ML-r2SCAN shifted to the HSE06 gap predicts that La2Pt2O7 (space group Fd-3m) has a direct absorption onset at α = 10 μm⁻¹ of 3.58 eV.
ML-r2SCAN+rVV10 shifted to the HSE06 gap gives PdW2O8 (space group P-3) a direct absorption onset at α = 10 μm⁻¹ of 3.18 eV.
ML-r2SCAN shifted to the HSE06 gap gives Cs2Cr3O10 (space group P21/c) a direct absorption onset at α = 10 μm⁻¹ of 3.98 eV.
ML-r2SCAN+U shifted to the HSE06 gap gives Mg₁₄CrVO₁₆ (space group P4/mmm, #123) a direct absorption onset at α = 10 μm⁻¹ of 5.81 eV.
ML-r2SCAN shifted to the HSE06 gap gives LiPSO6 (space group P-31c) a direct absorption onset at α = 10 μm⁻¹ of 8.72 eV.
ML-r2SCAN+rVV10 shifted to the HSE06 gap gives DyAl2PBr6 (space group P-1) a direct absorption onset at α = 10 μm⁻¹ of 4.16 eV.
ML-r2SCAN shifted to the HSE06 gap gives Rb5SbO5 (space group Cmc21) a direct absorption onset at α = 10 μm⁻¹ of 4.47 eV.
ML-r2SCAN shifted to the HSE06 gap predicts that H₃ZrO₄ (space group P2/c, #13) has a direct absorption onset at α = 10 μm⁻¹ of 6.74 eV.
ML-r2SCAN+rVV10 shifted to the HSE06 gap predicts that MgHgTe₂ (space group P3m1, #156) has a direct absorption onset at α = 10 μm⁻¹ of 2.26 eV.
ML-r2SCAN shifted to the HSE06 gap predicts that Cs₄AmF₁₀ (space group C2/m, #12) has a direct absorption onset at α = 10 μm⁻¹ of 4.14 eV.
ML-r2SCAN+rVV10 shifted to the HSE06 gap gives RbNa₂AcBr₆ (space group R3, #146) a direct absorption onset at α = 10 μm⁻¹ of 6.23 eV.
ML-r2SCAN shifted to the HSE06 gap gives LaCuSeS (space group P21/c) a direct absorption onset at α = 10 μm⁻¹ of 2.60 eV.
ML-r2SCAN+U shifted to the HSE06 gap predicts that Sr₁₀Fe₅WTe₄O₃₀ (space group P1̄, #2) has a direct absorption onset at α = 10 μm⁻¹ of 2.87 eV.
ML-r2SCAN shifted to the HSE06 gap predicts that LaMo₅ReSe₂S₆ (space group P1, #1) has a direct absorption onset at α = 10 μm⁻¹ of 2.00 eV.
ML-r2SCAN shifted to the HSE06 gap gives Na4MoO2Cl2 (space group P-1) a direct absorption onset at α = 10 μm⁻¹ of 3.39 eV.
ML-r2SCAN shifted to the HSE06 gap with spin–orbit coupling gives alpha-uranium oxide tetrafluoride a direct absorption onset at α = 10 μm⁻¹ of 5.39 eV.